formula  symmetry  functional  electronic permittivity
Sr₂BiVO₆  #36  ML-r2SCAN+U and HSE06  3.55
Ca₂Y₂O₅  #186  ML-r²SCAN  3.63